# Values estimated by a neural network (not simulated directly)

Sr2ScOsO6 double perovskite | ML-r²SCAN | electronic permittivity by r2SCAN 5.65
Li4SrAs2(001) surface (No. 114) | ML-r2SCAN+rVV10 | ionization energy 2.78 eV
Cd4TeSeO2 (No. 121), Y on the Cd site | ML-HSE (remark: further charges may be stable) | transition level above valence band (0/-1) 1.24 eV
a-SiO2/a-HfO2 (oxide layer: 75% Ca + 25% Ra) | ML-r²SCAN (remark: a learned potential made the glass; this method failed a lab check; the HfO2 is largely crystalline) | threshold shift -0.991 V
Y9HgTaW5O32 (No. 3) | ML-HSE | estimated band gap 3.76 eV
Sr2(BO3)Cl (Pnma), interstitial H, in the growth that favours it most | ML-r2SCAN with HSE06 band edges (remark: further charges may be stable) | formation energy with Fermi level in mid gap 1.50 eV
Ta2F(0001) surface (No. 166) | ML-r²SCAN | surface energy 0.16 J/m²
NaCaAs(001) surface (No. 129), from the bulk band edges | ML-HSE | ionization energy 3.09 eV
Ba3Se2O(10-10) surface (No. 164), from the bulk band edges | ML-HSE | ionization energy 4.48 eV
GeAsRhSe4 (P213) | ML-r²SCAN (remark: without LO-TO splitting) | highest zone-center phonon 270 cm⁻¹
melt-quenched amorphous Hf–Ba–Al–O–N (27.8 at.% Hf, 6.4 at.% Ba, 3.4 at.% Al, 53.1 at.% O and 9.4 at.% N) | ML-r²SCAN (remark: a learned potential made the glass) | static dielectric constant 17.6
rock-salt NdS(100) contact to orthorhombic BaB2Se6(001) | ML-r2SCAN+rVV10 with HSE06 band edges (remark: this method failed a lab check; 4f levels left out) | electron barrier 0.84 eV